Estimates for ideal, clean interfaces

cubic Ca(100) on a trigonal Sc2C(0001) substrate was studied in ML-predicted r2SCAN+rVV10, where its interface separation energy equals 1.4 J/m^2.

C2/m CoGe(110) on Pnma PtGe(001) was studied in ML-predicted r2SCAN+rVV10, where its interface separation energy equals 2.95 J/m^2.

Within ML-predicted r2SCAN+rVV10, mullite-type Bi2Al4O9(010) on a cubic MgAl2O4(110) substrate is found to have an interface separation energy of 0.77 J/m^2.

Within ML-predicted r2SCAN+rVV10, hexagonal Ta2GaC(0001) on a tetragonal TiSb2(101) substrate is found to have an interface separation energy of 3.5 J/m^2.

Within ML-predicted r2SCAN+rVV10, rhombohedral YOF(0001) on a cubic Si(100) substrate is found to have an interface separation energy of 0.68 J/m^2.

P-3m1 BaMg2P2(0001) on Fm-3m SrO(100) was studied in ML-predicted r2SCAN+rVV10, where its interface separation energy equals 1.13 J/m^2.

cubic SrTl(111) on a fluorite-type NiSi2(111) substrate was studied in ML-predicted r2SCAN+rVV10, where its interface separation energy equals 1.61 J/m^2.

Within ML-predicted r2SCAN+rVV10, orthorhombic Rh2O3(100) on a cubic Cu3TaS4(110) substrate is found to have an interface separation energy of 1.11 J/m^2.

trigonal Ta2C(0001) on a rhombohedral Sr3P2O8(0001) substrate was studied in ML-predicted r2SCAN+rVV10 (remark: this method failed a lab check: work of separation), where its interface separation energy equals 0.42 J/m^2.

Within ML-predicted r2SCAN+rVV10, tetragonal LaOBr(001) on a half-Heusler VFeSb(110) substrate is found to have an interface separation energy of 0.41 J/m^2.

tetragonal VNi3(001) on an orthorhombic Zr3AlN(021) substrate was studied in ML-predicted r2SCAN+rVV10, where its interface separation energy equals 4.45 J/m^2.

TiO2(100) [P42/mnm] on a cubic AgBr(100) substrate was studied in ML-predicted r2SCAN+rVV10, where its interface separation energy equals 0.34 J/m^2.

Within ML-predicted r2SCAN+rVV10, I-42d CuInTe2(110) on C2/m HgCdO2(010) is found to have an interface separation energy of 0.84 J/m^2.

Fm-3m SnF3(111) on Pnma SrCO3(001) was studied in ML-predicted r2SCAN+rVV10, where its interface separation energy equals 0.88 J/m^2.

Within ML-predicted r2SCAN+rVV10, D022 NbGa3(101) on an orthorhombic Ni2Ge(001) substrate is found to have an interface separation energy of 3.51 J/m^2.

orthorhombic Nb3B4(001) on a rhombohedral Sb(01-15) substrate was studied in ML-predicted r2SCAN+rVV10, where its interface separation energy equals 2.71 J/m^2.